Please note that all values here are machine-learned estimates of the indicated method's results, not actual calculations or measurements. Some random noise has been added.

We report the ML-HSE06 binding energy (positive if they attract) (between neutral defects) for interstitial chlorine neighboring interstitial boron (Clᵢ–Bᵢ) in α-tin monoxide as about 0.2 eV.
The ML-r2SCAN functional places the work of separation (relaxed, with the impurity staying on whichever surface gives the lower energy) for the osmium(0001)/PdCoO$_2$(01$\bar{1}$2) boundary decorated with 5.8 H atoms per square nanometre (remark: not checked against measurements) at about 1.4 J/m^2.
For the interface between Al$_3$Sc(111) and aluminum fluoride (01$\bar{1}$2) containing B at 9.7 atoms per nm² (remark: this method failed a lab check: a work of adhesion's change between two substrates), we find the ML-r²SCAN+rVV10 relaxed separation work (lower of the values for leaving the impurity on the film or on the substrate) to be 0.5 J/m^2.
The short answer is that the ML-r2SCAN relaxed interfacial work of separation for a film of tungsten(110) on B-terminated hafnium diboride (0001) with N at a coverage of 0.25 ML at the interface (remark: not checked against measurements) is about 3.41 J/m^2.
With exchange and correlation described by ML-r²SCAN+rVV10, the relaxed work of separation (impurity left on the energetically preferred surface) for the interface between indium(101) and lithium fluoride (001) containing 12.7 S atoms per square nanometre (remark: this method failed a lab check: a work of adhesion's change between two substrates) is 0.4 J/m^2.
Density functional theory with ML-HSE06 puts the E_bind (positive = bound) for neutral pair from neutral constituents for a defect pair of Cl in an interstitial position and a Nb substitutional in Si at 3.0 eV.
The binding energy Eb for neutral pair from neutral constituents (positive means attraction) that ML-HSE06 assigns to the Bi-Ru pair (Bi_Se–Ru_Zn) in cubic zinc selenide is 2.71 eV.
What does ML-HSE06 give for the binding energy (positive if they attract) (between neutral defects) of the Zr_Si-Re_Ge complex in zinc-blende Si₀.₅Ge₀.₅ (F4̄3m, no. 216, an ordered alloy)? 1.6 eV.
If ML-r2SCAN is used for the Ga-on-Si substitution placed at the platinum monogermanide-on-silicon(100) interface (remark: an idealized interface), the resulting bulk-to-interface transfer energy (dopant energy at the best interface site minus that in the semiconductor) is -1.1 eV.
In the ML-HSE06 description of a cobalt–vacancy defect pair (Co_i–Va_Si) in sinoite (disilicon dinitride oxide), the binding energy of the complex for neutral defects (isolated defects minus complex) is about 9.6 eV.
We consider Zn occupying one Mo site and an added Fe atom on top of the layer side by side in molybdenum diselenide monolayer, for which the ML-HSE06 binding energy (drop in energy from two distant neutral defects to one neutral pair) is 3.0 eV.
The predicted relaxed work of separation for the cobalt(0001)/Sr-terminated strontium hafnate (101) junction incorporating N at 5.3 atoms per nm² (remark: not checked against measurements), using ML-r2SCAN, is 0.95 J/m^2.
The value we adopt for the ML-r2SCAN segregation energy (negative when the best interface site is more stable than a site inside the semiconductor) of substitutional In on the Si site located at the silicon(111)/Lu$_3$Si$_5$ (AlB2 type with ordered vacancies) boundary (remark: an idealized interface) is -1.0 eV.
If ML-HSE06 is used for an interstitial C atom adjacent to an interstitial Ta atom in zinc-blende Si0.5Ge0.5 (F-43m, chemically ordered alloy), the resulting binding energy (positive if they attract) (between neutral defects) is 1.6 eV.
With the ML-HSE06 functional, the complex binding energy (neutral defects, positive = bound) for Ru_i-C_S in 2H-MoS2 works out to 2.5 eV.
The ML-r2SCAN functional places the interfacial dopant segregation energy for an interstitial Ta atom where V$_2$Ga$_5$ meets SiGe(100) (remark: an idealized interface) at -1.55 eV.
We consider the Sb_{Si}–Pd_{Si} pair in Si (silicon), for which the ML-HSE06 binding energy (positive if they attract) (between neutral defects) is 1.3 eV.
